# Surrogate-model predictions for known or invented materials

Calculations on monoclinic GeTeCl (C2/m) with ML-r2SCAN+rVV10 shifted to the HSE06 gap yield a threshold energy for direct absorption of 1 per micrometer of 1.63 eV. Calculations on monoclinic CsSbB2O6 (Cc) with ML-r2SCAN shifted to the HSE06 gap yield a threshold energy for direct absorption of 1 per micrometer of 5.37 eV.